Estimated by a model fitted to DFT

Crystal; Space group; Case; Theory; Migration barrier [eV]
bixbyite In2O3; Ia-3; tantalum diffusing interstitially, q = +3; estimated r2SCAN; 1.71